ML-r²SCAN gives KF (potassium fluoride) (space group P63/mmc) a static k value of 5.6. ML-HSE06 gives Ca1 F6 Mg2 (space group P42/mnm) a high-frequency relative permittivity of 1.9. ML-r²SCAN+rVV10 predicts that amorphous silicon lanthanum boron germanium oxide (Si0.42La0.25B0.22Ge0.11O1.765) (remark: a learned potential made the glass) has a modulus of elasticity of 62 GPa. ML-r²SCAN predicts that Cd1 Ga4 S1 Sb4 (space group R3m) has an electron effective mass of 0.06 m₀. ML-r²SCAN+rVV10 predicts that the Sr_Se–Se_Sr double antisite in Ge1 Se4 Sr2 (space group P21) (charge: 0) has a site-exchange energy for two neighboring atoms of 5.6 eV. ML-HSE06 predicts that Cr1 Ir2 O24 Rb7 Ti6 (space group Cm) has a formation energy per atom of -2.2 eV atom⁻¹. ML-r²SCAN predicts that Cu4 N4 Ni3 Rh3 S8 Zr8 (space group P4/nmm) has a modulus of elasticity in shear of 76 GPa. ML-r²SCAN gives Co1 Mg1 Ru1 Ta1 (space group F-43m) an unscreened plasma frequency of 2.2 eV. ML-HSE06 gives interstitial Mg in Gd2MgO4 (space group P21212) (remark: further charges may be stable) an ε(0/-) − Ev of 5.0 eV. ML-r²SCAN+rVV10 gives Ge2 Se4 V1 (space group R-3m) an estimated E_gap of 0.0 eV. ML-r²SCAN predicts that Ga2 Rh3 Sc2 (space group C2/m) has an unscreened plasma frequency of 3.8 eV. ML-r²SCAN gives a film of Cr3Ga on Si(110), with Sc segregation a specific interface energy γi of 0.5 J/m2. ML-r²SCAN+rVV10 gives Ga3 Pb1 (110) (space group P-4m2) a surface energy σ of 0.7 J/m2. ML-r²SCAN predicts that W-Cu metallic glass (21 at.% Cu, balance W) (remark: a learned potential made the glass) has a ΔE_form of 0.4 eV atom⁻¹. ML-r²SCAN predicts that a neutral O vacancy in La10ZrTi3O24 (space group C2/m) (O-rich) has an E_form of 0.0 eV. ML-r²SCAN+rVV10 gives a PtSn2(111)/VIr3(110) junction (remark: this method failed a lab check) a work of separation of 3.2 J/m2. ML-r²SCAN predicts that Ge in Cu at 450 K has a grain boundary segregation free energy of -0.4 eV. ML-r²SCAN with HSE06's shift gives amorphous Si84Sr9Ge7 oxide (remark: a learned potential made the glass; this method failed a lab check) an estimated Tauc band gap of 6.3 eV. ML-HSE06 predicts that a (100) slab of BaThO3 (barium thorate) (space group I4/mcm) (from the bulk band edges) has an ionization energy of 5.8 eV. ML-r²SCAN+rVV10 predicts that a PdCoO2(0001)/SnO2(101) junction, fit 3 (remark: this method failed a lab check) has a work of separation of 3.2 J/m2. ML-r²SCAN+rVV10 with HSE06 band edges gives a Mo(111) contact to ML PtS2 (remark: this method failed a lab check) an n-type SBH of 1.7 eV. ML-r²SCAN+D3 predicts that a-Ge-Te-Si-Sb (31 at.% Te, 16 at.% Si and 14 at.% Sb, balance Ge) (remark: a learned potential made the glass) has an estimated electronic gap not counting tail states of 1.1 eV. ML-HSE06 predicts that amorphous aluminum yttrium silicon oxide (Al0.53Y0.25Si0.22O1.61) (remark: a learned potential made the glass) has an estimated band gap including tail states of 5.5 eV. ML-HSE06 predicts that Br1 Cl2 Fe1 (101) (space group C2/c) (from the bulk band edges) has an ionization energy of 8.1 eV.